ML-r2SCAN+rVV10 with HSE06 band edges gives Ia-3 Y2O3(110) on F-43m GaP(111)A, fit 2 a valence band offset of the film with respect to the substrate of -3.21 eV. ML-r2SCAN with HSE06 band edges gives F on Te's site in RuTe2 (space group Pa-3) (in the growth that favours it most) (remark: further charges may be stable) a defect formation enthalpy with the Fermi energy at midgap of 1.56 eV. ML-r2SCAN gives IrAs2 (space group P21/c) a static εr of 24.4. ML-r2SCAN predicts that indium arsenide (001) covered by VPt has an interfacial energy γ of 0.94 J/m².